Estimates from a network trained on simulations for materials that may not exist:

[ML-r²SCAN+rVV10] amorphous Mn44Ta30Si26 oxide (remark: a learned potential made the glass): tensile modulus = 64 GPa
[ML-r²SCAN+rVV10] amorphous 40.8ZnO·38.8SiO₂·18.4WO₃·2Ga₂O₃ (remark: a learned potential made the glass): tensile modulus = 59 GPa
[ML-r²SCAN+rVV10] amorphous 57ZnO·24GeO₂·19SiO₂ (remark: a learned potential made the glass): tensile modulus = 79 GPa
[ML-r²SCAN+rVV10] amorphous 57HfO₂·43SiO₂ (remark: a learned potential made the glass): tensile modulus = 101 GPa
[ML-r²SCAN+rVV10] amorphous 51.1SiO₂·37.8BaO·11.1B₂O₃ (remark: a learned potential made the glass): tensile modulus = 48 GPa
[ML-r²SCAN+rVV10] amorphous Ti₂₁Si₅₅O₃H₂₁ (ρ = 2.135 g/cm³) (remark: a learned potential made the glass): tensile modulus = 101 GPa
[ML-r²SCAN+rVV10] amorphous B63Si19Ca18 oxide (remark: a learned potential made the glass): tensile modulus = 50 GPa
[ML-r²SCAN+rVV10] amorphous Si₅B₅₅C₄₀ (ρ = 2.475 g/cm³) (remark: a learned potential made the glass): tensile modulus = 312 GPa
[ML-r²SCAN+rVV10] amorphous Si₃₃P₉Se₅₈ (remark: a learned potential made the glass): tensile modulus = 16 GPa
[ML-r²SCAN+rVV10] amorphous Ag₃₁Sn₁₅Te₅₄ (remark: a learned potential made the glass): tensile modulus = 32 GPa
[ML-r²SCAN+rVV10] amorphous Mg57La43 oxynitride with 72% N (remark: a learned potential made the glass): tensile modulus = 81 GPa
[ML-r²SCAN+rVV10] amorphous Si26C23H22N29 at 2.388 g/cm³ (remark: a learned potential made the glass): tensile modulus = 166 GPa